Properties predicted by machine learning (not first-principles results).

Formula & Symmetry & Case & Theory & Result \\
\hline
Ti2AuSc3 intermetallic & Cmmm & (110) surface plane & ML-DFT (r2SCAN) & vacuum work function 3.3 eV \\
CdMg3Te4 & Pmn21 & (120) surface & an ML model of the study of adsorption in HSE06 (starting from r2SCAN+rVV10's structures) & energy of adsorption of CO from the Heyd–Scuseria–Ernzerhof (HSE06) functional -0.4 eV \\